Machine-learning estimates, not calculations

Calculations on orthorhombic IrSi (010) on a hexagonal TaB2 (0001) substrate with surrogate r2SCAN+rVV10 yield a work of separation (WoS) of 4.94 J/m².
Calculations on cubic YMg (110) on a β-Ag2MoO4 (110) substrate with surrogate r2SCAN+rVV10 (remark: this method failed a lab check: work of separation) yield a work of separation (WoS) of 3.81 J/m².